interface of Cd0.0625Zn0.9375Te with In0.4375Ga0.5625As0.0625Sb0.9375, coherently strained to (001)-oriented InAs by ML-HSE06 + SOC (remark: this method failed a lab check) => CBO (In0.4375Ga0.5625As0.0625Sb0.9375 relative to Zn0.9375Cd0.0625Te) -0.8 eV
CaLu2CuO5 (space group Pnma) by ML-r²SCAN => hole effective mass 13 m0
(10-10) TaCuS2 surface (space group P63/mmc, No. 194) by ML-r²SCAN => OOH adsorption energy using the regularized-restored SCAN (r²SCAN) functional 2.7 eV
C16H14NPS2 (space group Pc), (010) surface by ML-r²SCAN => VBM depth below vacuum 5.1 eV
Pd2As on AlGaN2(10-10) by ML-r2SCAN with HSE06 band edges (remark: this method failed a lab check) => Schottky barrier Φ_n 2.2 eV
MgSeO4 (space group Cmcm, No. 63) by ML-r²SCAN (remark: without LO-TO splitting) => highest phonon wavenumber at q = 0 (without LO–TO splitting) 956 cm-1
MgCaZnP2 (space group P-1, No. 2) by ML-HSE06 => optical permittivity ε_opt 7.9
Ni4CoGd (space group Cmmm, No. 65) by ML-r²SCAN => ω_p 4.1 eV